Machine-learning estimates (not simulated directly)

With ML-DFT (r2SCAN), we obtain for the V-Pd-Pt compound V2Pd5Pt5 in C2/m, monoclinic (remark: without LO-TO splitting) a highest optical phonon frequency at Γ of 240 cm⁻¹.
With ML-DFT (r2SCAN), we obtain for FeAl2Si2 in C2/m (remark: without LO-TO splitting) a highest optical phonon frequency at Γ of 463 cm⁻¹.